Neural-network predictions for real and hypothetical materials (not calculations)

lanthanum magnesium boron oxynitride glass (Mg/(La+Mg+B) = 0.27, B/(La+Mg+B) = 0.07, N/(N+O) = 0.64) | ML-r2SCAN+rVV10 (remark: a learned potential made the glass) | material density 5.52 g cm⁻³
amorphous Al78Si14Mg8 oxide | ML-r2SCAN+rVV10 (remark: a learned potential made the glass) | material density 3.03 g cm⁻³